Machine-learning estimates, not calculations

* zinc-blende GaAs, indium substituting for gallium next to lithium replacing a gallium atom: ML-estimated HSE06 energy released by the reaction In_Ga(0) + Li_Ga(-1) → In_Ga–Li_Ga(-1) 0.04 eV
* rutile SnO2, substitutional Te on the O site paired with the Na_Sn substitutional defect at nearest-neighbour distance: estimated HSE06 binding energy (positive if they attract) (Na_Sn(0) + Te_O(+2) → Na_Sn–Te_O(+2)) 5.31 eV
* alpha-SnO [P4/nmm], nearest-neighbor pair of P in place of one O atom and I in place of one O atom: ML-predicted HSE06 pair binding energy for a Fermi level at the conduction band's bottom 0.45 eV
* 4H-SiC, N interstitial in the first coordination shell of a single Cl interstitial: estimated HSE06 binding energy (positive if they attract) (Fermi level at the conduction band's bottom) 0.76 eV
* cuprite Cu2O, complex of Mg substituting for Cu and P on the Cu sublattice at nearest-neighbour separation: ML-estimated HSE06 energy lowering upon pairing, Mg_Cu(+1) + P_Cu(0) → Mg_Cu–P_Cu(+1) 0.65 eV
* m-HfO2, substitutional Sn on the Hf sublattice next to a Co atom at an interstitial site: ML-estimated HSE06 binding energy (positive if they attract) (between neutral defects) 0.31 eV
* bixbyite In2O3 [Ia-3], nearest-neighbour pair of C at an interstitial site and substitutional Zn on the In site: estimated HSE06 binding energy evaluated at the host's own trapped hole's level 1.89 eV
* cubic diamond (C), N on C's site next to O on C's site: estimated HSE06 binding energy (Fermi level at mid-gap) 2.95 eV
* diamond cubic Si, one Ag atom in place of a host Si atom and an interstitial Na atom on neighbouring sites: ML-estimated HSE06 stabilization energy of the pair in Ag_Si(-2) + Na_i(+1) + e⁻ → Ag_Si–Na_i(-2) 1.14 eV
* monoclinic ZrO2 [P21/c], In_Zr substitutional defect directly beside a single Sr atom replacing Zr: estimated HSE06 fixed-charge binding energy for In_Zr(-1) + Sr_Zr(-2) → In_Zr–Sr_Zr(-3) -0.23 eV
* wurtzite GaN [P63mc], interstitial Be next to interstitial vanadium (V, which isn't a vacancy): ML-predicted HSE06 hybrid DFT binding energy for neutral defects (positive means attraction) 1.24 eV
* θ-Al2O3 [C2/m], S on O's site next to interstitial vanadium (V, which isn't a vacancy): surrogate HSE E_bind for S_O× + vanadium_i× -> (S_O–vanadium_i)× (energy cost of separating the pair) 0.38 eV